Surrogate-model predictions

TiN(100) grown on CaAgAs(101̄0) by estimated r2SCAN+rVV10 (remark: this method failed a lab check: work of separation) -> separation work 1.11 J/m²
SrHg(110) grown on RuSb₂(010) by estimated r2SCAN+rVV10 (remark: this method failed a lab check: work of separation) -> separation work 1.46 J/m²
Sr(101̄0) grown on VB(111) by estimated r2SCAN+rVV10 -> separation work 1.97 J/m²
Si₃Ge(110) [diamond structure (100)] grown on ThOS(001) by estimated r2SCAN+rVV10 -> separation work 1.12 J/m²
Pt₃Sn(111)–Al-terminated Ti₂AlC(0001) (211 MAX structure) interface by estimated r2SCAN+rVV10 (remark: this method has passed no lab check, and failed one on pairs that react) -> ideal work of separation (W_sep) 3.76 J/m²
Hf₂Te(100) grown on Nb₃Pt(110) by estimated r2SCAN+rVV10 -> separation work 2.96 J/m²
CuS₂(110) grown on RbLuO₂(0001) by estimated r2SCAN+rVV10 (remark: this method failed a lab check: work of separation) -> separation work 0.66 J/m²
cubic TaN(100) grown on monoclinic BiVO₄(010) by estimated r2SCAN+rVV10 (remark: this method failed a lab check: work of separation) -> separation work 2.31 J/m²
PaAs₂(001) grown on CoB(210) by estimated r2SCAN+rVV10 -> separation work 2.16 J/m²
Co₂FeAl(110) grown on NbSe₃(001) by estimated r2SCAN+rVV10 -> separation work 1.87 J/m²
CaTi₂O₄(001) grown on ZnCl₂(110) by estimated r2SCAN+rVV10 (remark: this method failed a lab check: work of separation) -> separation work 1.55 J/m²
MgAg(100) grown on TeO₂(101) by estimated r2SCAN+rVV10 (remark: this method failed a lab check: work of separation) -> separation work 2.6 J/m²